ML-r²SCAN+rVV10 predicts that a TiW(111) (Fd$\bar{3}$m) [bcc (111)]/InAs(110) (F$\bar{4}$3m) stack (remark: this method failed a lab check) has an interfacial work of separation of 2.97 J/m^2.